Estimates, from a fitted model

Parameter used for Al4GeC4 [P63mc] — ML-estimated direct band gap: 2.7 eV